Surrogate-model predictions

Within surrogate HSE06, a Li atom occupying a W site next to a Li interstitial in 2H-WS2 in P63/mmc is found to have a fixed-charge binding energy for Li_W(-2) + Li_i(+1) → Li_W–Li_i(-1) of 1.43 eV.

The nearest-neighbour configuration of one F atom in an interstitial position and the S-on-Si substitution in silicon was studied in estimated HSE06, where its fixed-charge binding energy for S_Si(0) + F_i(+1) → S_Si–F_i(+1) equals 1.86 eV.

A F interstitial paired with interstitial O in cubic GaP was studied in estimated HSE06, where its binding energy (positive if they attract) (F_i(+1) + O_i(0) → F_i–O_i(+1)) equals 0.56 eV.

The nearest-neighbour configuration of one B atom in place of a host Ga atom and Re at a site normally held by Zn in InGaZnO4 in P2/m (an ordered alloy) was studied in surrogate HSE06, where its binding energy (positive if they attract) (B_Ga(0) + Re_Zn(+2) → B_Ga–Re_Zn(+2)) equals 0.29 eV.

Within ML-HSE06, silver in place of one silicon atom next to silicon replacing a nitrogen atom in β-Si3N4 is found to have a complex binding energy for total charge -4 of -0.2 eV.

Within surrogate HSE06, a complex of a N atom occupying a Se site and a Ni_i interstitial in 2H-WSe2 in P63/mmc is found to have a fixed-charge binding energy for N_Se(0) + Ni_i(+1) → N_Se–Ni_i(+1) of 0.55 eV.

Within surrogate HSE06, a nearest-neighbor pair of an extra, interstitial nitrogen atom and substitutional tantalum on the aluminum sublattice in wurtzite AlN is found to have a neutral binding energy of 3.52 eV.

The Be_C substitutional defect adjacent to Al on the Si sublattice in 4H-SiC was studied in ML-estimated HSE06, where its binding energy of the +1 complex equals 1.34 eV.